Machine-learning estimates, not calculations

When Ti(0001) on MoB2(01−12) (rhombohedral MoB2 structure) is calculated with surrogate r2SCAN+rVV10 (remark: this method has passed no lab check, and failed one on pairs that react), the work of separation is 5.95 J/m².
When MgTiO$_{3}$ (01$\bar{1}$2) [R$\bar{3}$] covered by LaMg (110) [Pm$\bar{3}$m] is calculated with surrogate r2SCAN+rVV10 (remark: this method failed a lab check: work of separation), the work of separation is 1.58 J/m².
When Ti$_{8}$Se$_{3}$ (20$\bar{1}$) [C2/m] covered by PdTe (10$\bar{1}$0) [P6$_{3}$/mmc] is calculated with surrogate r2SCAN+rVV10, the work of separation is 3.1 J/m².
We ran surrogate r2SCAN+rVV10 on TiTc (100) [Pm$\bar{3}$m] covered by Cu (110) [Fm$\bar{3}$m] and found that its work of separation is 3.81 J/m².
When Bi$_{2}$MgO$_{6}$ (101) [P4$_{2}$/mnm] covered by Au (100) [Fm$\bar{3}$m] is calculated with surrogate r2SCAN+rVV10 (remark: this method failed a lab check: work of separation), the work of separation is 1.51 J/m².
When P63mc Ru7B3(10-10) on P-31m Li2ZrF6(10-10) is calculated with surrogate r2SCAN+rVV10 (remark: this method failed a lab check: work of separation), the work of separation is 0.56 J/m².
When Ca$_{2}$SiO$_{4}$ (100) [Pnma] covered by Ta (110) [Im$\bar{3}$m] is calculated with surrogate r2SCAN+rVV10 (remark: this method failed a lab check: work of separation), the work of separation is 1.02 J/m².
When P63/mcm Ti5Si3(0001) on P63/mmc Co(0001) is calculated with surrogate r2SCAN+rVV10, the work of separation is 4.32 J/m².